Surrogate-model predictions for real and hypothetical materials.

formula, symmetry, case, functional, remark, result
a-Ge₂₉Si₃₀Te₄₁, -, -, ML-r2SCAN+rVV10, a learned potential made the glass, mass per unit volume 4.6 g/cm³
a-Sn₀.₅₈Zr₀.₃Ge₀.₁₂O₂, -, -, ML-r2SCAN with HSE06's shift, a learned potential made the glass; this method failed a lab check, estimated Tauc gap 3.4 eV
MgNi₂O₄, P2/m, -, ML-r2SCAN+U, -, hole effective mass m_h* 2.0 mₑ
NbO₆Rb₃Sr₂, C2/m, -, ML-HSE06, -, estimated E_gap 4.7 eV
H₃LuO₂Sr₂, Cccm, -, ML-DD-r2SCANH with spin-orbit coupling, -, estimated E_gap 5.1 eV
Mo₅Ge₃(100)/hexagonal GaN(101̄0) stack, -, -, ML-r2SCAN+rVV10, this method failed a lab check, work of separation per unit area 2.3 J/m^2
a-In₀.₅Hf₀.₃₄Zn₀.₁₆O₁.₅₉, -, -, ML-r2SCAN, a learned potential made the glass, zero-frequency dielectric constant 17
Fe₂O₁₂W₃, P2₁/c, -, "ML-r2SCAN+U, with HSE06's ε∞", -, static dielectric constant ε_0 9
HfSiS contact to single-layer MoSSe (S side down), -, -, ML-r2SCAN+rVV10, -, unrelaxed work of separation W_sep 0.3 J/m^2
Cr(110) on a ZrO2-terminated cubic perovskite-type BaZrO₃(001) substrate, -, -, ML-r2SCAN+rVV10, this method failed a lab check, interface separation energy 1.6 J/m^2
CaSr₄Te₅, R3̄m, -, ML-r2SCAN+rVV10, -, m_e* 0.4 mₑ
a-Ge₂₀Hf₅₅Sb₂₅, -, -, ML-r2SCAN with HSE06's shift, a learned potential made the glass; this method failed a lab check, estimated Tauc gap 2.3 eV
AuAl₂(111) contact to single-layer BiOCl, -, -, ML-r2SCAN+rVV10, -, unrelaxed work of separation W_sep 0.4 J/m^2
Ru(112̄0) contact to single-layer SnS, -, -, ML-r2SCAN+rVV10 with HSE06 band edges, this method failed a lab check, n-type Schottky barrier 0.7 eV
MgO₂H₂(0001) on top of InAs(111)A, -, -, ML-r2SCAN+rVV10 with HSE06 band edges, -, valence band step from InAs to MgO₂H₂ -2.6 eV
(101̄1)-oriented La₃O₁₄Sn₄Y surface, R3̄m, -, ML-r2SCAN, -, specific surface energy 1.5 J/m^2
Sn2O(CN2), Pccn, -, "ML-r2SCAN, over all directions", -, m_e* 0.5 mₑ
RuSe₃Y, Pnma, "Ru and Y on each other's sites, charge: 0", ML-r2SCAN, -, E_f (close antisite pair) 2.9 eV
Br₄OPaRb, C2/m, -, ML-r2SCAN+rVV10, -, m_e* 35 mₑ
Cr₃H₄NS₇, P1̄, -, ML-r2SCAN+U+rVV10 and HSE06, -, static dielectric constant ε_0 8
ScNi₂(111)/Si₃Ge(112) [diamond structure (110)] stack, -, -, ML-r2SCAN+rVV10, this method failed a lab check, work of separation per unit area 3.6 J/m^2
Sr4Ti3O10, I4/mmm, N on O's site, "an ML model of the study of a defect (r2SCAN, against HSE06's band edges)", further charges may be stable, mid-gap defect formation energy in the most favourable chemical-potential limit 1.9 eV
AgCaISe, Pnma, -, ML-HSE06, -, estimated E_gap 2.9 eV
Au₂B₂CuMg₁₂Pt₁₂, Cm, -, ML-r2SCAN, -, formation energy from the elements -0.7 eV/atom
Td-WTe₂ contact to single-layer SnO, -, -, ML-r2SCAN+rVV10 with HSE06 band edges, this method failed a lab check, n-type Schottky barrier 2.5 eV
GaNO₄, I4₁md, -, an ML model of an optimally tuned hybrid with spin-orbit coupling, -, estimated E_gap 5.6 eV
La₂MnS₆Zr, P2₁/c, La_Zr center, ML-r2SCAN with HSE06 band edges, further charges may be stable, (0/-1) thermodynamic transition level above the valence band edge 0.2 eV
CaSe(100) on top of BaH₂(011), -, -, ML-r2SCAN+rVV10 with HSE06 band edges, -, valence band step from BaH₂ to CaSe 0.8 eV
a-Hf₀.₆₂In₀.₃₈O₁.₈₁, -, -, ML-r2SCAN+rVV10, a learned potential made the glass, Young modulus 131 GPa
Ca₆Cu₂Ir, P2₁/c, -, ML-r2SCAN, -, estimated E_gap 0.0 eV
Mo₉O₁₈PbTi₂Y₇, C2/c, -, ML-r2SCAN+U, -, shear modulus 61 GPa
a-Ge₉Se₆₆Te₂₅, -, -, ML-r2SCAN+rVV10, a learned potential made the glass, mass per unit volume 4.7 g/cm³